A fitted model's guesses for known or invented materials.

| crystal | symmetry | theory | remark | result |
|---|---|---|---|---|
| Gd₃VON₄ | I4/mcm | ML-r2SCAN | - | speed of sound (transverse waves) 3.37 km/s |
| Pnma SrGd2O4(100) on I41/amd TbAsO4(100) | - | ML-r²SCAN+rVV10 with HSE06 band edges | 4f levels left out | CBM of SrGd₂O₄ relative to TbAsO₄ 1.14 eV |
| SrCaRh₄I₁₆ | C2/m | ML-r²SCAN+U+rVV10 | - | m*_DOS (electrons) 2.59 mₑ |
| LaRhZn₂ | C2/c | ML-r2SCAN | - | rms band velocity at the Fermi level 4.12 ×10⁵ m/s |